Provenance: each value below was estimated by a machine-learned model emulating the named method, and none was calculated or measured. Some random noise has been added.

The short answer is that the estimated HSE06 neutral-state binding energy for a single Ge atom replacing Si with an extra Al atom between lattice sites as its nearest neighbour in α-quartz SiO2 is about 3.32 eV.
When the nearest-neighbour configuration of Ca at a site normally held by B and the Cl_i defect in zinc-blende BAs is treated with estimated HSE06, the defect binding energy (pair and separate parts all uncharged, positive means bound) is about 3.33 eV.
For substitutional Fe on the Ge site and one Re atom in place of a host Si atom side by side in SiGe (F-43m), the binding energy (separated minus paired, all defects neutral) at the estimated HSE06 level of theory is 1.4 eV.
Within estimated HSE06, the pairing energy (isolated neutral defects minus neutral pair, positive if bound) for a single W vacancy in the first coordination shell of Sn substituting for W in bulk 2H-WSe2 comes to about 0.3 eV.
Method: estimated r2SCAN; property: bulk-to-interface segregation energy; structure: a single Bi atom replacing Si at the plane of contact between La2Ni3 (relaxed from COD 1540869) and Si(001) (remark: an idealized interface); value: -1.7 eV.
Within estimated HSE06, the pairwise binding energy for the nearest-neighbour pair of the Pd_i defect and a single Ti interstitial in SiC (P63mc) (remark: all defects neutral) comes to 2.34 eV.
Entry for Ni at an interstitial site held at a cluster of four B substituted next to a vacancy in silicon: estimated HSE06 attachment energy (one extra neutral interstitial joining a neutral cluster, positive if bound) = 1.8 eV.
We consider one Pd atom in an interstitial position at the buried interface of YZn3-covered Si(110) (remark: an idealized interface), for which the estimated r2SCAN segregation energy per dopant atom is -1.9 eV.
